ML estimates for possibly hypothetical materials:

Calculations on O(Sb) in Sr5Al2Sb6 (#62) with ML-r2SCAN+rVV10 with HSE06 band edges (remark: further charges may be stable) yield an E(0/-) - E_VBM of 0.46 eV.
Calculations on N(Se) in Zn2OSe (#156) with ML-r2SCAN+rVV10 with HSE06 band edges (remark: further charges may be stable) yield an E(0/-) - E_VBM of 0.26 eV.
Calculations on Ti(Pb) in Sr2PbTiO6 (#225) with ML-r2SCAN with HSE06 band edges (remark: further charges may be stable) yield an E(0/-) - E_VBM of 3.22 eV.
With ML-hybrid DFT (HSE06), we obtain for Ag(In) in orthorhombic AgInSe2 (remark: further charges may be stable) an E(0/-) - E_VBM of 0.27 eV.
Calculations on Be(B) in Cu3BiB2Se2S4 (#5) with ML-hybrid DFT (HSE06) (remark: further charges may be stable) yield an E(0/-) - E_VBM of 0.01 eV.
Calculations on Li on Be's site in Be3GeO (Pnma) with ML-hybrid DFT (HSE06) (remark: further charges may be stable) yield an E(0/-) - E_VBM of 0.02 eV.
With ML-r2SCAN+rVV10 with HSE06 band edges, we obtain for Li(Sb) in Be5Sb2Te4 (#141) (remark: further charges may be stable) an E(0/-) - E_VBM of 0.37 eV.
With ML-hybrid DFT (HSE06), we obtain for Zn on Ga's site in Ga2O3 (R-3c) (remark: further charges may be stable) an E(0/-) - E_VBM of 0.81 eV.
Calculations on Va(Te) in As2Te2O9 (#9) with ML-hybrid DFT (HSE06) (remark: further charges may be stable) yield an E(0/-) - E_VBM of 1.60 eV.
With ML-r2SCAN+rVV10 with HSE06 band edges, we obtain for Cl(Se) in ScPSe3Te (#2) (remark: further charges may be stable) an E(0/-) - E_VBM of 0.89 eV.
Calculations on interstitial H in MgO2 (Pa-3) with ML-hybrid DFT (HSE06) (remark: further charges may be stable) yield an E(0/-) - E_VBM of 2.07 eV.
Calculations on Nd(O) in Nd2O2(CN2) (#164) with ML-hybrid DFT (HSE06) (remark: further charges may be stable; 4f levels left out) yield an E(0/-) - E_VBM of 3.99 eV.